- amorphous In75Hf25 oxide: ML-r²SCAN (remark: a learned potential made the glass) dielectric constant κ (static) 17.3
- amorphous Ta49Al29Mg22 oxide: ML-r²SCAN (remark: a learned potential made the glass) dielectric constant κ (static) 13.7
- amorphous Si66B34 at 2.053 g/cm³: ML-r²SCAN (remark: a learned potential made the glass) dielectric constant κ (static) 17.9
- non-crystalline MgO–Al2O3–Lu2O3 (68.4 mol% MgO, 27 mol% Al2O3, 4.6 mol% Lu2O3): ML-r²SCAN (remark: a learned potential made the glass) dielectric constant κ (static) 9.8